Estimated by a model fitted to DFT

At the estimated HSE06 level, a single Te atom replacing N next to an extra Co atom between lattice sites in wurtzite GaN shows an equilibrium binding energy at the valence band's top of -1.21 eV.
At the ML-estimated HSE06 level, the Mg_Sn-Mg_Sn complex in tetragonal rutile SnO2 shows a binding energy for E_F pinned at the valence band's top of 1.01 eV.
According to surrogate HSE06, a complex of N in place of one Se atom and Sc on the W site in bulk 2H-WSe2 has a fixed-charge binding energy for N_Se(-1) + Sc_W(-2) → N_Se–Sc_W(-3) of -0.61 eV.
According to ML-predicted HSE06, a complex of silver substituting for zinc and molybdenum at a zinc site in wurtzite ZnO has an energy lowering upon pairing, Ag_Zn(0) + Mo_Zn(+2) → Ag_Zn–Mo_Zn(+2) of 1.04 eV.
At the ML-estimated HSE06 level, a Ni_i interstitial beside substitutional As on the O sublattice in baddeleyite (ZrO2) shows a pair binding energy (As_O(+3) + Ni_i(+2) → As_O–Ni_i(+5)) of -0.16 eV.
According to estimated HSE06, a complex of one Mn atom in an interstitial position and the Mn_i defect at nearest-neighbour separation in diamond cubic Si (Fd-3m) has a binding energy associated with Mn_i(0) + Mn_i(0) → Mn_i–Mn_i(0) of 1.13 eV.
According to surrogate HSE06, the I-on-O substitution with substitutional Cu on the Sc site as its nearest neighbour in cubic Sc2O3 (Ia-3) has a reaction energy gain for Cu_Sc(-1) + I_O(+1) → Cu_Sc–I_O(0) of 1.85 eV.
At the ML-estimated HSE06 level, I on O's site next to interstitial N in HfO2 (Pca21) shows a Fermi-level-dependent binding energy at the conduction band's bottom of 0.41 eV.
According to ML-predicted HSE06, a complex of Ga occupying one O site and H at an interstitial site at nearest-neighbour separation in zircon-type HfSiO4 has a binding energy of the +6 complex of -1.3 eV.
At the ML-estimated HSE06 level, the 1NN complex of one Zr atom in place of a host Si atom with the N interstitial in alpha-quartz SiO2 shows a neutral binding energy of 0.42 eV.
According to ML-HSE06, the Al_Zr-Sr_Hf pair in Hf0.5Zr0.5O2 in hafnia's polar orthorhombic form, with Hf and Zr in alternate (001) planes has a binding energy associated with Al_Zr(0) + Sr_Hf(+1) → Al_Zr–Sr_Hf(+1) of 1.39 eV.
At the ML-predicted HSE06 level, the As_C-Li_C complex in 4H-SiC shows a binding energy with the Fermi level at mid-gap of 0.9 eV.